ML estimates for possibly hypothetical materials (not calculations)

WN on a GaN (10-10) substrate by ML-r2SCAN with HSE06 band edges (remark: this method failed a lab check) → Ec − EF at the interface 0.70 eV
SnBr2 [Pnma], Br migration by the vacancy mechanism, charge: -1, path: the easiest by ML-r2SCAN+rVV10 on a learned potential's paths → diffusion barrier 0.32 eV